Output of a DFT surrogate for real and hypothetical materials

Compound & Space group & Method & Remark & Result \\
\hline
K$_{6}$MgI$_{7}$Br & P$\bar{4}$3n, no. 218 & ML-r2SCAN+rVV10 & - & hole effective mass 4 m₀ \\
CaTe2 & Pa-3 & ML-r2SCAN & - & shear modulus G 11 GPa \\
amorphous 47SiO$_{2}$–38ZrO$_{2}$–15ZnO (mol%) & - & ML-r2SCAN+rVV10 & a learned potential made the glass & Young's modulus of elasticity 89 GPa \\
Cu$_{19}$Sn$_{20}$I & P3m1, no. 156 & ML-r2SCAN+rVV10 & - & plasma frequency ω$_{p}$ 4.9 eV \\